ML estimates for real and hypothetical materials (not first-principles results).

crystal, space group, method, shear modulus G [GPa]
P5SrAu4, C2/m, ML-r2SCAN, 26.6
Rb2Sc2HfS6, "C2/m, no. 12", ML-r²SCAN+rVV10, 27.1
Al4P3N, "I4/mmm, no. 139", ML-r2SCAN, 77
V2WTe6, "C2/m, no. 12", ML-r2SCAN, 16.7
Zr2Nb3Si3CN13, "P-1, no. 2", ML-r2SCAN, 91
TeS2F8, "P-1, no. 2", ML-r²SCAN+rVV10, 6.9
Hf8BeIn4B11, Fmmm, ML-r2SCAN, 104
Zr2FeCo2, "Immm, no. 71", ML-r2SCAN, 42.8
Y3Ag2Ga, "P4/mmm, no. 123", ML-r2SCAN, 32.0
Cs2RbPr3F12, "Cc, no. 9", ML-r²SCAN+rVV10, 26.4
KPtGa2, "P2_1/c, no. 14", ML-r²SCAN+rVV10, 18.7
Sr3YbZn3Ni3Pd4, R3m, ML-r2SCAN, 29.2